compound; theory; remark; static dielectric constant ε_0
glassy W0.25Zr0.23As0.39S0.13; ML-r2SCAN; a learned potential made the glass; 19.5
glassy B0.49Si0.26Mg0.19Zr0.06O1.57; ML-r2SCAN; a learned potential made the glass; 5.49
glassy Ti0.73Y0.12Al0.08Zr0.07O1.9; ML-r2SCAN; a learned potential made the glass; 26.9
amorphous Hf44Si44Al12 oxide; ML-r2SCAN; a learned potential made the glass; 9.3
glassy Ge0.21Si0.1As0.06Te0.63; ML-r2SCAN; a learned potential made the glass; 19.6
amorphous Si60B22Al18 oxynitride with 60% N; ML-r2SCAN; a learned potential made the glass; 6.86
glassy Zn0.77Si0.12In0.11O1.18; ML-r2SCAN; a learned potential made the glass; 11.7
glassy Si0.47K0.29Hf0.24O1.57; ML-r2SCAN; a learned potential made the glass; 7.6